Estimated by a model fitted to DFT

Q: What does ML-predicted r2SCAN+rVV10 give for Cr3Si(111)/Ti2C(111)?
A: The work of separation is 5.96 J/m².

Task: estimate the ML-predicted r2SCAN+rVV10 result for Ni3Sn4(001)/BaSnO3(110) (remark: this method failed a lab check: work of separation).
Answer: work of separation 1.25 J/m²

Q: What does ML-predicted r2SCAN+rVV10 give for LaCuO3(11-20)/ZrW2(110)?
A: The work of separation is 5.68 J/m².

Task: estimate the ML-predicted r2SCAN+rVV10 result for P4/mmm TiAl(110) on Pbcn FeAl3Si2(001).
Answer: work of separation 2.84 J/m²

Task: estimate the ML-predicted r2SCAN+rVV10 result for hexagonal CdSe(0001)A/SrMg2Bi2(0001).
Answer: work of separation 0.7 J/m²

Q: What does ML-predicted r2SCAN+rVV10 give for I4/mmm Mn3Ga(001) on Fm-3m PbTe(110) (remark: this method failed a lab check: work of separation)?
A: The work of separation is 1.42 J/m².

Q: What does ML-predicted r2SCAN+rVV10 give for Fm-3m CoSi2(110) on Pm-3m BaZrO3(110) (remark: this method failed a lab check: work of separation)?
A: The work of separation is 1.52 J/m².

Task: estimate the ML-predicted r2SCAN+rVV10 result for I4/mcm Fe2B(211) on Cmcm LaRh(010).
Answer: work of separation 2.46 J/m²